# Neural-network predictions for materials that may not exist

We ran ML-DFT-r2SCAN on the (012) surface of CeCo2Ga (Pmma) and found that its work function is 3.42 eV.